Crystal	Functional	Interface energy [J/m²]
Ag3Sn on GaP(110)	ML-DFT-r2SCAN	0.82
HfGa3/BP(001) stack	ML-DFT-r2SCAN	1.30
Ni2Ge/O-terminated diamond(100) stack	ML-DFT-r2SCAN	-0.79
PtCoO2/α-Ga2O3(0001) stack	ML-DFT-r2SCAN	0.02
TaRh3 on ZnSe(001)	ML-DFT-r2SCAN	1.17
Nb3Te/InAs(100) stack	ML-DFT-r2SCAN	0.30
PdBi2/Si(100) stack, with interfacial S	ML-DFT-r2SCAN	0.45
HfAl3/AlN(10-10) stack	ML-DFT-r2SCAN	2.10